Predictions of a model fitted to DFT for materials that may not exist (not calculations)

[ML-r2SCAN+rVV10] BiHg2I2 [C2/m, No. 12]: elastic stiffness C66 = 6 GPa
[ML-r²SCAN] La6Sn5Zn [Immm, No. 71]: elastic stiffness C66 = 31 GPa
[ML-r²SCAN] Ca5Cu3MgPd15 [P2/m, No. 10]: elastic stiffness C66 = 44 GPa
[ML-r²SCAN] BaMgSn2Ge [C2/m]: elastic stiffness C66 = 21 GPa
[ML-r²SCAN] Mg3PSb [P4/mbm, No. 127]: elastic stiffness C66 = 34 GPa
[ML-r²SCAN] GaSe2Y3 [C2/m, No. 12]: elastic stiffness C66 = 40 GPa
[ML-r²SCAN] B2CoV2 [Cmmm, No. 65]: elastic stiffness C66 = 202 GPa
[ML-r²SCAN] Ti2WPt [P4/mmm]: elastic stiffness C66 = 86 GPa
[ML-r²SCAN] YSeF [P4/nmm]: elastic stiffness C66 = 62 GPa
[ML-r²SCAN] CaO7SrV2 [Pnma, No. 62]: elastic stiffness C66 = 27 GPa
[ML-r2SCAN+rVV10] AuLu6Pt2Se6Te3 [P2_1/m, No. 11]: elastic stiffness C66 = 30 GPa
[ML-r2SCAN+U] CaCoO4PdSr [P1, No. 1]: elastic stiffness C66 = 50 GPa